Surrogate-model predictions

Task: estimate the surrogate r²SCAN+rVV10 result for orthorhombic LiC(101) covered by tetragonal Bi2O2Se(101).
Answer: W_sep 0.5 J/m^2

Q: What does surrogate r²SCAN+rVV10 give for Pnma YScO3(001) on Pm-3m KMgH3(110)?
A: The W_sep is 2 J/m^2.

Q: What does surrogate r²SCAN+rVV10 give for tetragonal Ga2AsP(112) [zincblende (110)] covered by cubic SrHg(110) (remark: this method failed a lab check: work of separation)?
A: The W_sep is 1.5 J/m^2.

Task: estimate the surrogate r²SCAN+rVV10 result for cubic YB12(110) covered by hexagonal Mg(10-10).
Answer: W_sep 2.5 J/m^2

Q: What does surrogate r²SCAN+rVV10 give for I4/mmm NbPd3(112) on P63/mmc Hf(10-11)?
A: The W_sep is 4.3 J/m^2.

Task: estimate the surrogate r²SCAN+rVV10 result for tetragonal PbClF(001) covered by cubic TiN(100) (remark: this method failed a lab check: work of separation).
Answer: W_sep 0.6 J/m^2

Q: What does surrogate r²SCAN+rVV10 give for cubic Nb3Pt(110) covered by hexagonal MoC(10-10)?
A: The W_sep is 5.6 J/m^2.

Task: estimate the surrogate r²SCAN+rVV10 result for Im-3m Nb(100) on P-3m1 HfSe2(0001) (remark: this method failed a lab check: work of separation).
Answer: W_sep 1.8 J/m^2

Task: estimate the surrogate r²SCAN+rVV10 result for tetragonal TmOI(001) covered by monoclinic As2Te3(100).
Answer: W_sep 0.2 J/m^2

Q: What does surrogate r²SCAN+rVV10 give for tetragonal ZrO2(101) covered by hexagonal K3Sb(10-10)?
A: The W_sep is 0.4 J/m^2.

Q: What does surrogate r²SCAN+rVV10 give for orthorhombic SiS2(010) covered by cubic LaSe(100) (remark: this method failed a lab check: work of separation)?
A: The W_sep is 0.4 J/m^2.

Task: estimate the surrogate r²SCAN+rVV10 result for TiAl(101) on a bixbyite-structured In2O3(110) substrate (remark: this method failed a lab check: a work of adhesion's change between two substrates).
Answer: W_sep 3 J/m^2